Surrogate-model predictions

germanium, single F atom replacing Ge in the first coordination shell of Bi substituting for Ge by surrogate HSE06 -> energy gain upon Bi_Ge(+1) + F_Ge(0) → Bi_Ge–F_Ge(+1) 1.2 eV
wurtzite ZnO, complex of Ag at a Zn site and interstitial Fe by estimated HSE06 -> binding energy, neutral complex from neutral partners 2.36 eV
monoclinic HfO2, Ba_Hf-Cu_Hf complex by surrogate HSE06 -> binding energy, neutral complex from neutral partners 1.88 eV
bulk 2H-MoS2, tantalum in place of one molybdenum atom beside rhenium in place of one molybdenum atom by ML-HSE06 -> pair binding energy (Re_Mo(0) + Ta_Mo(-1) → Re_Mo–Ta_Mo(-1)) -0.06 eV
bixbyite In2O3, Y occupying one In site immediately neighbouring one O atom in an interstitial position by ML-predicted HSE06 -> reaction energy gain for Y_In(0) + O_i(-2) → Y_In–O_i(-2) 0.54 eV
fluorite CaF2, vacancy left by a missing Ca atom adjacent to a single Ga atom replacing Ca by ML-estimated HSE06 -> binding energy of the 0 complex 0.74 eV
zinc-blende GaAs, B on Ga's site next to Ti on Ga's site by surrogate HSE06 -> binding energy (positive if they attract) (B_Ga(0) + Ti_Ga(+1) → B_Ga–Ti_Ga(+1)) -0.03 eV
wurtzite GaN, Si_Ga substitutional defect in the first coordination shell of one Fe atom in an interstitial position by ML-HSE06 -> binding energy (positive if they attract) (Si_Ga(+1) + Fe_i(+1) → Si_Ga–Fe_i(+2)) -0.5 eV
β-Si3N4 (P63/m), Sn on Si's site next to a vacancy of N by surrogate HSE06 -> binding energy (Fermi level at the conduction band's bottom) 0.55 eV
zircon, ZrSiO4, Sn_Si substitutional defect in the first coordination shell of a single P atom replacing Si by ML-estimated HSE06 -> equilibrium binding energy at the valence band's top 0.02 eV
β-Ga2O3 (C2/m), nearest-neighbour configuration of N at an interstitial site and a single Ca atom replacing Ga by ML-HSE06 -> binding energy of the pair in charge state +2 0.83 eV
alpha-Al2O3, N substituting for O paired with Sn at an Al site by surrogate HSE06 -> binding energy (positive if they attract) (Fermi level at mid-gap) 1.25 eV